Surrogate-model predictions for materials that may not exist (not first-principles results):

crystal; symmetry; method; result
Sc5Pt2Ge4; Pbam; ML-r2SCAN; interband imaginary permittivity ε″ at 1.5 eV 21.7
CsK2RbLi2Al6F24; P-1; ML-r2SCAN with spin–orbit coupling; spin-orbit-induced spin splitting in the conduction band 0.0 meV